Machine-learning estimates, not calculations

We ran estimated HSE06 on S on N's site next to interstitial Li in BN (F-43m) and found that its binding energy (attraction positive) for S_N(+1) + Li_i(-1) → S_N–Li_i(0) is 1.77 eV.

When In on the Al sublattice next to Mn on the Al sublattice in wurtzite AlN is calculated with ML-estimated HSE06, the binding energy (positive if they attract) (Fermi level at mid-gap) is -0.02 eV.

When a complex of In substituting for Si and an In atom occupying a Si site in sinoite (Si2N2O) is calculated with ML-predicted HSE06, the complex binding energy with E_F at the valence band's top is 0.42 eV.

When the Li interstitial adjacent to F occupying one N site in wurtzite GaN (P63mc) is calculated with ML-predicted HSE06, the equilibrium binding energy at the valence band's top is -1.01 eV.

When As on Si's site next to Zn on Si's site in β-Si3N4 is calculated with ML-predicted HSE06, the binding energy (positive if they attract) (As_Si(+1) + Zn_Si(-1) → As_Si–Zn_Si(0)) is 0.83 eV.

We ran ML-predicted HSE06 on a complex of bismuth substituting for carbon and an oxygen atom occupying a silicon site in 4H-SiC and found that its association energy for Bi_C(+1) + O_Si(0) → Bi_C–O_Si(+1) is 2.65 eV.

We ran ML-HSE06 on La occupying one Ge site and a single Hf atom replacing Ge side by side in alpha-quartz GeO2 (P3121) and found that its binding energy (positive if they attract) (Hf_Ge(0) + La_Ge(0) → Hf_Ge–La_Ge(0)) is 0.48 eV.

When the O_Ge-Ni_i complex in diamond-cubic Ge (Fd-3m) is calculated with estimated HSE06, the complex binding energy, O_Ge(+1) + Ni_i(0) → O_Ge–Ni_i(+1) is 0.61 eV.

We ran surrogate HSE06 on the 1NN complex of the F_O substitutional defect with substitutional Be on the Hf site in ferroelectric orthorhombic HfO2 and found that its binding energy (Fermi level at the conduction band's bottom) is 0.59 eV.

We ran surrogate HSE06 on the Lu_Si-V_O complex in alpha-quartz SiO2 and found that its binding energy (positive if they attract) (Lu_Si(-1) + v_O(0) → Lu_Si–v_O(-1)) is 0.7 eV.

When Pd at a Si site paired with a Te_Si substitution in diamond cubic Si (Fd-3m) is calculated with surrogate HSE06, the reaction energy gain for Pd_Si(0) + Te_Si(+2) → Pd_Si–Te_Si(+2) is 0.85 eV.

We ran ML-HSE06 on a vacancy on the O sublattice immediately neighbouring Sc on the Ga sublattice in β-Ga2O3 and found that its energy lowering upon pairing, Sc_Ga(0) + v_O(0) → Sc_Ga–v_O(0) is -0.17 eV.

We ran ML-HSE06 on As at a site normally held by O and the Cd_Zn substitutional defect on neighbouring sites in wurtzite ZnO and found that its binding energy of the +3 complex is 0.64 eV.

When the nearest-neighbour pair of substitutional Mn on the Zr site and C on the O sublattice in HfZrO4 (Pc) (an ordered alloy) is calculated with ML-HSE06, the binding energy associated with C_O(+4) + Mn_Zr(-2) → C_O–Mn_Zr(+2) is 3.32 eV.

We ran ML-estimated HSE06 on a complex of a single As atom replacing In and Cu on the In sublattice at nearest-neighbour separation in zinc-blende InP and found that its energy gain upon As_In(+2) + Cu_In(-2) → As_In–Cu_In(0) is 1.18 eV.

When Cl substituting for As and one B atom in place of a host Ga atom on neighbouring sites in zinc-blende GaAs is calculated with ML-HSE06, the complex binding energy, B_Ga(0) + Cl_As(0) → B_Ga–Cl_As(0) is 0.32 eV.